Values estimated by a neural network for materials that may not exist (not simulated directly):

crystal  theory  remark  estimated Tauc gap energy E_T [eV]
amorphous S-Ge-As (34 at.% Ge and 24 at.% As, balance S)  ML-r2SCAN with HSE06's shift  a learned potential made the glass; this method failed a lab check  1.2
amorphous titanium aluminum zirconium lutetium oxide (Al/(Ti+Al+Zr+Lu) = 0.23, Zr/(Ti+Al+Zr+Lu) = 0.21, Lu/(Ti+Al+Zr+Lu) = 0.19)  ML-r2SCAN with HSE06's shift  a learned potential made the glass; this method failed a lab check  4.4
amorphous Si86Ge9B5 oxide  ML-r2SCAN with HSE06's shift  a learned potential made the glass; this method failed a lab check  6.7
amorphous lanthanum silicon aluminum oxide (Si/(La+Si+Al) = 0.4, Al/(La+Si+Al) = 0.17)  ML-r2SCAN with HSE06's shift  a learned potential made the glass; this method failed a lab check  6.3
amorphous Al51Co49 oxynitride with 31% N  ML-r2SCAN with HSE06's shift  a learned potential made the glass; this method failed a lab check  3.5
amorphous tin indium silicon gallium oxide (In/(Sn+In+Si+Ga) = 0.19, Si/(Sn+In+Si+Ga) = 0.13, Ga/(Sn+In+Si+Ga) = 0.11)  ML-r2SCAN with HSE06's shift  a learned potential made the glass; this method failed a lab check  2.6
amorphous Ti72Ge16Ni12 oxide  ML-r2SCAN with HSE06's shift  a learned potential made the glass; this method failed a lab check  4.0
amorphous Te-Se-Ge (32 at.% Se and 23 at.% Ge, balance Te)  ML-r2SCAN with HSE06's shift  a learned potential made the glass; this method failed a lab check  0.9
amorphous Hf76Al24 oxide  ML-r2SCAN with HSE06's shift  a learned potential made the glass; this method failed a lab check  5.6
amorphous tantalum aluminum boron oxide (Al/(Ta+Al+B) = 0.17, B/(Ta+Al+B) = 0.09)  ML-r2SCAN with HSE06's shift  a learned potential made the glass; this method failed a lab check  4.8
amorphous Si90B10 oxynitride with 6% N  ML-r2SCAN with HSE06's shift  a learned potential made the glass; this method failed a lab check  7.1
amorphous silicon potassium zinc oxide (K/(Si+K+Zn) = 0.19, Zn/(Si+K+Zn) = 0.08)  ML-r2SCAN with HSE06's shift  a learned potential made the glass; this method failed a lab check  5.7
amorphous Si68B32 oxynitride with 39% N  ML-r2SCAN with HSE06's shift  a learned potential made the glass; this method failed a lab check  5.3
amorphous aluminum hafnium oxide (Al0.79Hf0.21O1.605)  ML-r2SCAN with HSE06's shift  a learned potential made the glass; this method failed a lab check  5.9
amorphous As50Se30Te20  ML-r2SCAN with HSE06's shift  a learned potential made the glass; this method failed a lab check  1.0
amorphous Ge34As24Sn7S35  ML-r2SCAN with HSE06's shift  a learned potential made the glass; this method failed a lab check  0.8
amorphous Ge11Ga26Te63  ML-r2SCAN with HSE06's shift  a learned potential made the glass; this method failed a lab check  0.8
amorphous silicon aluminum zinc sodium oxide (Al/(Si+Al+Zn+Na) = 0.3, Zn/(Si+Al+Zn+Na) = 0.18, Na/(Si+Al+Zn+Na) = 0.08)  ML-r2SCAN with HSE06's shift  a learned potential made the glass; this method failed a lab check  5.0
amorphous tellurium aluminum silicon oxide (Al/(Te+Al+Si) = 0.23, Si/(Te+Al+Si) = 0.11)  ML-r2SCAN with HSE06's shift  a learned potential made the glass; this method failed a lab check  3.8
amorphous HfTiYON (32.2 at.% Hf, 4.7 at.% Ti, 1.9 at.% Y, 30.6 at.% O and 30.6 at.% N)  ML-r2SCAN with HSE06's shift  a learned potential made the glass; this method failed a lab check  3.1
amorphous tantalum zirconium oxide (Zr/(Ta+Zr) = 0.35)  ML-r2SCAN with HSE06's shift  a learned potential made the glass; this method failed a lab check  4.7
amorphous S-Ta (34 at.% Ta, balance S)  ML-r2SCAN with HSE06's shift  a learned potential made the glass; this method failed a lab check  2.4
amorphous Sb3TeS  ML-r2SCAN with HSE06's shift  a learned potential made the glass; this method failed a lab check  0.5
amorphous boron aluminum oxide (B0.65Al0.35O1.5)  ML-r2SCAN with HSE06's shift  a learned potential made the glass; this method failed a lab check  7.1